Calculated results with some random noise added

Mn on Ga's site next to interstitial F in wurtzite GaN was studied in approximate HSE06 (remark: Mn_Ga–F_i can rearrange into a lower defect), where its E_C − ε(+2/+1) equals 3.09 eV.